Task: estimate the ML-r²SCAN result for yttrium trihydroxide (Y(OH)3) in P6_3/m (remark: without LO-TO splitting).
Answer: maximum zone-center phonon frequency (no LO-TO splitting) 3775 cm^-1

Q: What does ML-r²SCAN give for Ca7MgTi8Te8O48 in P312 (remark: without LO-TO splitting)?
A: The maximum zone-center phonon frequency (no LO-TO splitting) is 761 cm^-1.

Q: What does ML-r2SCAN+U give for Sr7Mn4O15 in P2_1/c (remark: without LO-TO splitting)?
A: The maximum zone-center phonon frequency (no LO-TO splitting) is 756 cm^-1.

Task: estimate the ML-r²SCAN result for K4CuIn5Se10 in Cc (remark: without LO-TO splitting).
Answer: maximum zone-center phonon frequency (no LO-TO splitting) 247 cm^-1